Machine-learning estimates, not calculations

When Al replacing a C atom next to F on the C site in 4H-SiC is calculated with surrogate HSE06 (remark: shallow levels aren't counted), the transition level above valence band (+2/+1) is 1.24 eV.
When Ba replacing an Al atom next to a S_O substitution in corundum (Al2O3) is calculated with ML-HSE06 (remark: shallow levels aren't counted), the ε(+3/+1) referenced to the valence band edge is 1.68 eV.